Q: What does ML-r2SCAN meta-GGA give for monoclinic SrMn₈Co₈Sb₂ [P2/c]?
A: The shear modulus is 59 GPa.

Q: What does ML-r2SCAN+rVV10 with HSE06 band edges give for the rhombohedral Sr₃P₂O₈ (01-12)/tetragonal AgTcO₄ (001) interface?
A: The valence offset (film less substrate) is -0.2 eV.

Q: What does ML-r2SCAN with HSE06 band edges give for P on Cd's site in Cd2P2O7 [P-1] (remark: further charges may be stable)?
A: The transition level above valence band (+1/0) is 4.1 eV.

Task: estimate the ML-r2SCAN meta-GGA result for a dilute solid solution of copper in fcc In.
Answer: heat of solution from its element 0.7 eV